Surrogate-model predictions

In(101) on Si-terminated La2SiO5(010) by estimated r2SCAN+rVV10 (remark: this method failed a lab check: a work of adhesion's change between two substrates) => work of separation (WoS) 0.48 J/m2